Surrogate-model predictions

Formula & Symmetry & System & Functional & Result \\
\hline
monoclinic hafnium oxide & - & Si$_\text{O}$-Mg$_\text{Hf}$ complex & surrogate HSE06 hybrid DFT & pair binding energy (energy released on pairing) for neutral pair from neutral constituents 5.55 eV \\
hexagonal gallium nitride & - & Fe$_\text{i}$-C$_\text{Ga}$ complex & estimated HSE06 hybrid DFT & pair binding energy (energy released on pairing) for C$_\text{Ga}^{•}$ + Fe$_\text{i}^{×}$ → (C$_\text{Ga}$-Fe$_\text{i}$)$^{•}$ 1.49 eV \\
h-boron nitride & P6$_3$/mmc & F$_\text{N}$-Al$_\text{B}$ complex & ML-estimated HSE06 hybrid DFT & pair binding energy (energy released on pairing) for Al$_\text{B}^{×}$ + F$_\text{N}$′ → (Al$_\text{B}$-F$_\text{N}$)′ 3.26 eV \\
alpha-quartz silica & P3$_2$21 & Na$_\text{i}$-Ca$_\text{Si}$ complex & ML-estimated HSE06 hybrid DFT & pair binding energy (energy released on pairing) for Ca$_\text{Si}^{•}$ + Na$_\text{i}^{•}$ → (Ca$_\text{Si}$-Na$_\text{i}$)$^{••}$ 0.18 eV \\
β-Ga2O3 & C2/m & I on O's site next to Zn on Ga's site & estimated HSE06 hybrid DFT & pair binding energy (energy released on pairing) for neutral pair from neutral constituents 4.15 eV \\
diamond cubic Si & Fd-3m & interstitial Co next to interstitial F & ML-estimated HSE06 hybrid DFT & pair binding energy (energy released on pairing) for Co$_\text{i}^{•}$ + F$_\text{i}^{•}$ → (Co$_\text{i}$-F$_\text{i}$)$^{••}$ -0.14 eV \\
sinoite (disilicon dinitride oxide) & - & V$_\text{Si}$-Nb$_\text{Si}$ complex & ML-predicted HSE06 hybrid DFT & pair binding energy (energy released on pairing) for E$_F$ at the CBM -0.92 eV \\